Predictions of a model fitted to DFT for materials that may not exist (not simulated directly):

We ran ML-r2SCAN meta-GGA on the Nb_Co + Co_Nb antisite pair in Nb3Co (space group Pm-3n, no. 223) (charge: 0) and found that its site-exchange energy for two neighboring atoms is 0.89 eV.
We ran ML-r²SCAN+rVV10 on the Mn_Se + Se_Mn antisite pair in MnSbSe (space group P21/c, no. 14) (charge: 0) and found that its site-exchange energy for two neighboring atoms is 3.24 eV.
When the Fe_Te + Te_Fe antisite pair in Fe8Te9 (space group R-3m, no. 166) (charge: 0) is calculated with ML-r²SCAN+rVV10, the site-exchange energy for two neighboring atoms is 3.11 eV.
We ran ML-r2SCAN meta-GGA on Si and Nb on each other's sites in Nb15V10Ga6Si9 (space group R-3m) (charge: 0) and found that its site-exchange energy for two neighboring atoms is 1.46 eV.
When the Ir_Mg + Mg_Ir antisite pair in ThMgScNi2Ir2 (space group Pmm2, no. 25) (charge: 0) is calculated with ML-r2SCAN meta-GGA, the site-exchange energy for two neighboring atoms is 1.51 eV.
When the Zn_Ag + Ag_Zn antisite pair in Ag8Zn4Ga (space group C2/m, no. 12) (charge: 0) is calculated with ML-r2SCAN meta-GGA, the site-exchange energy for two neighboring atoms is 0.01 eV.
We ran ML-r²SCAN+rVV10 on the Cd_Mg + Mg_Cd antisite pair in ordered Cd0.5Mg0.5Se (space group I-42d, no. 122) (charge: 0) and found that its site-exchange energy for two neighboring atoms is 0.07 eV.
When Mn and Lu on each other's sites in LuMnO3 (space group P3m1) (charge: 0) is calculated with ML-r²SCAN+U, the site-exchange energy for two neighboring atoms is 1.80 eV.
We ran ML-r2SCAN meta-GGA on Ag and Au on each other's sites in SrAgAu (space group Pnma) (charge: 0) and found that its site-exchange energy for two neighboring atoms is 0.19 eV.
When the Mg_Hf + Hf_Mg antisite pair in MgHfO2 (space group Pmc21, no. 26) (charge: 0) is calculated with ML-r2SCAN meta-GGA, the site-exchange energy for two neighboring atoms is 1.95 eV.
When the Ru_Y + Y_Ru antisite pair in filled skutterudite YRu4P12 (charge: 0) is calculated with ML-r2SCAN meta-GGA, the site-exchange energy for two neighboring atoms is 5.49 eV.
When the Ca_Y + Y_Ca antisite pair in CaY2Co2O6 (space group Pmc21, no. 26) (charge: 0) is calculated with ML-r2SCAN meta-GGA, the site-exchange energy for two neighboring atoms is 0.31 eV.
When the B_Zr + Zr_B antisite pair in zirconium diboride (space group P6/mmm, no. 191) (charge: 0) is calculated with ML-r2SCAN meta-GGA, the site-exchange energy for two neighboring atoms is 13.83 eV.
When the Pd_Be + Be_Pd antisite pair in Mg4Pd5Be (space group Cmmm, no. 65) (charge: 0) is calculated with ML-r2SCAN meta-GGA, the site-exchange energy for two neighboring atoms is 1.06 eV.
We ran ML-r2SCAN meta-GGA on the Cd_Te + Te_Cd antisite pair in ordered Cd0.875Zn0.125Te (space group F-43m, no. 216) (charge: 0) and found that its site-exchange energy for two neighboring atoms is 3.97 eV.
When the Ir_Ta + Ta_Ir antisite pair in TaIr2Se2 (space group Pnma, no. 62) (charge: 0) is calculated with ML-r²SCAN+rVV10, the site-exchange energy for two neighboring atoms is 2.58 eV.
We ran ML-r2SCAN meta-GGA on Ta and As on each other's sites in TaAsO5 (space group Pnma) (charge: 0) and found that its site-exchange energy for two neighboring atoms is 1.70 eV.
We ran ML-r2SCAN meta-GGA on the Sc_Pd + Pd_Sc antisite pair in Sc7Pd9 (space group I4/mmm, no. 139) (charge: 0) and found that its site-exchange energy for two neighboring atoms is 1.62 eV.
We ran ML-r2SCAN meta-GGA on the Cu_Mo + Mo_Cu antisite pair in CuMoO3F2 (space group P21/m, no. 11) (charge: 0) and found that its site-exchange energy for two neighboring atoms is 4.25 eV.
We ran ML-r²SCAN+rVV10 on the Na_K + K_Na antisite pair in ordered K1.5Na1.5Bi (space group P-3m1, no. 164) (charge: 0) and found that its site-exchange energy for two neighboring atoms is 0.11 eV.
When the Si_Al + Al_Si antisite pair in Th2AlSi2 (space group Immm, no. 71) (charge: 0) is calculated with ML-r2SCAN meta-GGA, the site-exchange energy for two neighboring atoms is 0.47 eV.
We ran ML-r2SCAN meta-GGA on Rh and Ni on each other's sites in Ni2RhS4 (space group Fd-3m) (charge: 0) and found that its site-exchange energy for two neighboring atoms is 0.41 eV.
We ran ML-r2SCAN meta-GGA on the Al_Y + Y_Al antisite pair in YAl7O12 (space group P-1, no. 2) (charge: 0) and found that its site-exchange energy for two neighboring atoms is 2.24 eV.
We ran ML-r2SCAN meta-GGA on Si and Cu on each other's sites in Cu3Al4Si4 (space group Ibam) (charge: 0) and found that its site-exchange energy for two neighboring atoms is 0.94 eV.
When the Mg_La + La_Mg antisite pair in LaMg4Cu (space group Pmma, no. 51) (charge: 0) is calculated with ML-r2SCAN meta-GGA, the site-exchange energy for two neighboring atoms is 1.08 eV.
We ran ML-r²SCAN+rVV10 on the As_Sb + Sb_As antisite pair in Cd2Hf2SbAs3 (space group C2, no. 5) (charge: 0) and found that its site-exchange energy for two neighboring atoms is -0.06 eV.
We ran ML-r²SCAN+rVV10 on the Si_Te + Te_Si antisite pair in Ba2SiTe2S2 (space group P21/m, no. 11) (charge: 0) and found that its site-exchange energy for two neighboring atoms is 5.11 eV.
We ran ML-r²SCAN+rVV10 on the Hf_Nb + Nb_Hf antisite pair in Hf3NbSe8 (space group R-3m, no. 166) (charge: 0) and found that its site-exchange energy for two neighboring atoms is -0.08 eV.
We ran ML-r2SCAN meta-GGA on the Ag_Ca + Ca_Ag antisite pair in Ag2Ca2O3 (space group I41/amd, no. 141) (charge: 0) and found that its site-exchange energy for two neighboring atoms is 1.66 eV.
When the Rh–V antisite pair in VRh (space group Pmma, no. 51) (charge: 0) is calculated with ML-r2SCAN meta-GGA, the site-exchange energy for two neighboring atoms is 1.15 eV.
When Cd and Te on each other's sites in Cd4B4TeS9 (space group P1) (charge: 0) is calculated with ML-r²SCAN+rVV10, the site-exchange energy for two neighboring atoms is 3.37 eV.
When the B_Au + Au_B antisite pair in ZrAu3B4 (space group P63/m, no. 176) (charge: 0) is calculated with ML-r2SCAN meta-GGA, the site-exchange energy for two neighboring atoms is 2.53 eV.